Approximate values from a learned model for possibly hypothetical materials:

When Nb5AlB2N5 (space group I-4) is calculated with ML-DFT (PBEsol), the phonon-limited resistivity at 300 K is 40 μΩ cm. We ran ML-DFT (r2SCAN) on Th2MgTi4C4 (space group I4/mmm) and found that its phonon-limited resistivity at 300 K is 40 μΩ cm.